Output of a DFT surrogate for possibly hypothetical materials (not first-principles results):

ordered CdSnAs0.5P1.5 (space group Cmcm)
functional: ML-DFT-r2SCAN
net spin moment: 0.00 Bohr magnetons per atom

FeNi5As (space group P4/mmm)
functional: ML-DFT-r2SCAN
smallest principal plasma frequency: 2.0 eV

Ba7Ge(BO3)6 (space group R-3)
functional: ML-DFT-r2SCAN
αe: 3.5

In2ThTi2O7 (space group Cmcm)
functional: ML-DFT-HSE06
estimated band gap including spin-orbit coupling: 2.1 eV